Machine-learning estimates, not calculations

estimated HSE06 gives Pt$_{i}$ migration in LaAlO$_3$ (R$\bar{3}$c) (rhombohedral, q = 0) a migration barrier of 1.47 eV. ML-r2SCAN predicts that Ge migration by the interstitial mechanism in WS2 (P63/mmc) (bulk 2H, charge 0) has a migration barrier of 1.01 eV. estimated r2SCAN gives Hf$_{i}$ migration in BeO (P6$_3$mc) (wurtzite, q = +2) a migration barrier of 2.06 eV. ML-predicted r2SCAN predicts that Sc$_{i}$ migration in C (Fd$\bar{3}$m) (diamond-cubic, q = +1) has a migration barrier of 2.61 eV.